| compound | symmetry | method | remark | highest phonon wavenumber at q = 0 (without LO–TO splitting) [cm-1] |
|---|---|---|---|---|
| MoBaF5 | Ima2, No. 46 | ML-r2SCAN+U | without LO-TO splitting | 564 |